Learned estimates of DFT results for materials that may not exist (not simulated directly)

crystal	theory	remark	static dielectric constant
a-In0.49Zn0.25Sn0.2W0.06O1.565	ML-DFT (r2SCAN)	a learned potential made the glass	16
a-Al0.63La0.23Zr0.14O1.57	ML-DFT (r2SCAN)	a learned potential made the glass	15
amorphous Co47Al38Ta15 oxide	ML-DFT (r2SCAN)	a learned potential made the glass	12
a-In0.51Y0.49O1.5	ML-DFT (r2SCAN)	a learned potential made the glass	17